Surrogate-model predictions

Crystal & Space group & System & Method & Migration barrier [eV] \\
\hline
carborundum & F$\bar{4}$3m, cubic & F$_\text{i}$ diffusion, 3C, +1 charge state & estimated r²SCAN & 2.31 \\
ZrO2 & P42/nmc & La migration by the interstitial mechanism, tetragonal, charge +3 & ML-predicted r²SCAN & 2.4 \\